Learned estimates of DFT results.

ML-r²SCAN+rVV10 with HSE06 band edges run on Pb (001)/LaGaO3 (100) finished: electron barrier = 1.79 eV